Surrogate-model predictions

When a film of Cd(0001) (P63/mmc) on HoMg(100) (Pm-3m) is calculated with estimated r²SCAN+rVV10, the work of separation is 1.89 J/m².

When a film of FePt(100) (P4/mmm) on NaTlO2(10-14) (R-3m) is calculated with estimated r²SCAN+rVV10 (remark: this method failed a lab check: work of separation), the work of separation is 2.82 J/m².

We ran estimated r²SCAN+rVV10 on a film of V(100) (Im-3m) on CaO2H2(0001) (P-3m1) (remark: this method failed a lab check: work of separation) and found that its work of separation is 2.89 J/m².

We ran estimated r²SCAN+rVV10 on a film of TiAl3(001) (I4/mmm) on CdO(100) (Fm-3m) (remark: this method failed a lab check: work of separation) and found that its work of separation is 2.37 J/m².

We ran estimated r²SCAN+rVV10 on a film of MoGe2(101) (Pnma) on Ac2O3(0001) (P-3m1) (remark: this method failed a lab check: work of separation) and found that its work of separation is 1.51 J/m².

We ran estimated r²SCAN+rVV10 on a film of Ti(0001) (P63/mmc) on Ni2Si(001) (Pnma) and found that its work of separation is 4.96 J/m².

When a film of Ag(100) (Fm-3m) on LiI(110) (Fm-3m) is calculated with estimated r²SCAN+rVV10 (remark: this method failed a lab check: work of separation), the work of separation is 0.52 J/m².

We ran estimated r²SCAN+rVV10 on Imm2 Cu2SnTe3(010) on F-43m BeS(110) (remark: this method failed a lab check: work of separation) and found that its work of separation is 0.24 J/m².

When Mo(110) bonded to O-terminated PtCoO2(01−11) is calculated with estimated r²SCAN+rVV10 (remark: this method has passed no lab check, and failed one on pairs that react), the work of separation is 3.81 J/m².

We ran estimated r²SCAN+rVV10 on a film of Nb3B4(001) (Immm) on Co2Si(100) (Pnma) and found that its work of separation is 5.86 J/m².

When a film of AuSn(0001) (P63/mmc) on TiRe(110) (Pm-3m) is calculated with estimated r²SCAN+rVV10, the work of separation is 3.37 J/m².

When a film of HfS2(0001) (P-3m1) on MgF2(101) (P42/mnm) is calculated with estimated r²SCAN+rVV10, the work of separation is 0.24 J/m².